Rough figures, taken from calculations and perturbed at random

Q: What does approximate HSE06 give for a nearest-neighbor pair of a Si_C substitution and chlorine in place of one carbon atom in 4H-SiC?
A: The E(+2/+1) − E_VBM is 2.44 eV.

Task: estimate the approximate HSE06 result for the Mg_Ga-N_O pair in β-Ga2O3 (C2/m).
Answer: transition level above valence band (-1/-2) 3.1 eV

Task: estimate the approximate HSE06 result for Ca at a site normally held by Hf adjacent to substitutional C on the O site in monoclinic HfO2.
Answer: -3/-4 thermodynamic level (from VBM) 3.88 eV

Q: What does approximate HSE06 give for the N_B-H_i pair in hexagonal BN (remark: some electrons of N_B–H_i(-3) may be the host's own; N_B–H_i(-3) may not be converged)?
A: The position of the -2/-3 level above the VBM is 5.09 eV.